Estimates for ideal, clean interfaces

When a film of orthorhombic BaPd(010) on cubic PbTiO3(100) is calculated with surrogate r2SCAN+rVV10 (remark: this method failed a lab check: work of separation), the W_sep is 1.14 J/m2.
We ran surrogate r2SCAN+rVV10 on R-3m SrSn2As2(0001) on I41/amd Sn(101) and found that its W_sep is 0.62 J/m2.
We ran surrogate r2SCAN+rVV10 on the K(110)/Ti-terminated Ti5Si3(10−11) interface (remark: this method has passed no lab check, and failed one on pairs that react) and found that its W_sep is 0.91 J/m2.
When a film of hexagonal Sc5Si3(10-10) on orthorhombic Ag3Sn(100) is calculated with surrogate r2SCAN+rVV10, the W_sep is 2.41 J/m2.
We ran surrogate r2SCAN+rVV10 on a film of scheelite-type CaZnF4(001) on tetragonal SmSF(001) and found that its W_sep is 1.15 J/m2.
We ran surrogate r2SCAN+rVV10 on a film of tetragonal PdS(001) on tetragonal FeF2(110) and found that its W_sep is 0.61 J/m2.
When P-4m2 CdZnTe2(100) [zincblende (110)] on I4/mmm La2O2Te(103) is calculated with surrogate r2SCAN+rVV10, the W_sep is 0.59 J/m2.
We ran surrogate r2SCAN+rVV10 on a film of rhombohedral NaYS2(10-14) on tetragonal InGaAs2(100) [zincblende (110)] and found that its W_sep is 0.59 J/m2.
When P-4m2 InGaP2(100) [zincblende (110)] on P42/mnm SnO2(101) is calculated with surrogate r2SCAN+rVV10, the W_sep is 1.21 J/m2.
When Fm-3m Cu(100) on P-1 CaGe2O5(10-1) is calculated with surrogate r2SCAN+rVV10 (remark: this method failed a lab check: work of separation), the W_sep is 1.53 J/m2.
When the Mg(0001)/CaMoO4(001) interface is calculated with surrogate r2SCAN+rVV10 (remark: this method failed a lab check: a work of adhesion's change between two substrates), the W_sep is 0.75 J/m2.
When Fm-3m Na2O(111) on Fd-3m Ge(100) is calculated with surrogate r2SCAN+rVV10, the W_sep is 0.4 J/m2.
We ran surrogate r2SCAN+rVV10 on a film of cubic TaN(100) on hexagonal ZnS(0001)A (remark: this method failed a lab check: work of separation) and found that its W_sep is 0.79 J/m2.
When the Hf(0001)/V2C(110) interface is calculated with surrogate r2SCAN+rVV10 (remark: this method has passed no lab check, and failed one on pairs that react), the W_sep is 4.24 J/m2.
We ran surrogate r2SCAN+rVV10 on a film of cubic HfRu(110) on orthorhombic YGe3(010) and found that its W_sep is 3.78 J/m2.
When a film of hcp Tl(10-11) on orthorhombic AuSn4(001) is calculated with surrogate r2SCAN+rVV10, the W_sep is 0.92 J/m2.
We ran surrogate r2SCAN+rVV10 on a film of cubic ZnSe(110) on tetragonal ZnGa2Te4(100) and found that its W_sep is 0.17 J/m2.
We ran surrogate r2SCAN+rVV10 on a film of antifluorite Ir2P(110) on cubic ZrMo2(110) and found that its W_sep is 5.31 J/m2.
When Fm-3m PbSe(100) on P63/mmc BaAgP(10-10) is calculated with surrogate r2SCAN+rVV10, the W_sep is 0.79 J/m2.
When Fm-3m Ag(100) on I-4 Zr3Te(100) is calculated with surrogate r2SCAN+rVV10, the W_sep is 2.03 J/m2.
We ran surrogate r2SCAN+rVV10 on a film of cubic LaTe(100) on tetragonal Na2HgO2(001) (remark: this method failed a lab check: work of separation) and found that its W_sep is 1.68 J/m2.
When a film of tetragonal Ni2B(110) on orthorhombic NiGe(001) is calculated with surrogate r2SCAN+rVV10, the W_sep is 3.69 J/m2.
We ran surrogate r2SCAN+rVV10 on P63/mcm Nb5N6(10-10) on P21/c Pd7Se2(10-1) and found that its W_sep is 3.13 J/m2.
When a film of tetragonal MnPd(110) on cubic LaH2(110) is calculated with surrogate r2SCAN+rVV10, the W_sep is 1.91 J/m2.